Estimates, from a fitted model

For each compound: ML-estimated enthalpy of formation from the elements [eV/atom]; ML-estimated mean atomic volume [Å³]; ML-estimated total thermal conductivity [W m⁻¹ K⁻¹]; ML-estimated bulk modulus [GPa]; ML-estimated rigidity modulus [GPa]
Zn2P: -0.25 18.10 4.08 69 36
BaAlSiO4F: -3.56 12.74 3.11 100 57
Ge4P: -0.01 21.5 6.5 56 38
SrGa: -0.45 31.4 11.3 32.3 19
Li2TeH2O5: -1.56 9.88 2.10 46.9 29
P50N2: -0.01 20.6 10.2 25.2 20
AlBrO: -2.54 18.42 5.6 36.7 27
Rh4I5: -0.24 27.0 8.4 33.1 16
Na0.05K0.95B5.67 (Pm-3m): -0.15 10.87 40.7 125 90
InCl3O9: -0.34 15.16 1.79 18.9 11
Na2HNO3: -1.09 12.56 1.53 24.5 12
Be2Si: -0.08 11.67 41.9 105 110
LiBiICl3: -1.18 28.6 0.437 20.4 8
Sb6NbSe12: -0.33 26.6 0.79 31.4 15
Co4Ni6Sn5: -0.18 13.76 22.5 162 62
AgBr3: -0.28 29.5 0.469 16.2 5.7